Surrogate-model predictions

Within ML-r²SCAN+rVV10, the cubic MgPd(110)/tetragonal AgGaTe2(101) interface (remark: this method failed a lab check: work of separation) is found to have a work of separation of 1.31 J m-2.

Within ML-r²SCAN+rVV10, P-6m2 NbN(10-10) on R-3m NaHF2(01-12) (remark: this method failed a lab check: work of separation) is found to have a work of separation of 0.5 J m-2.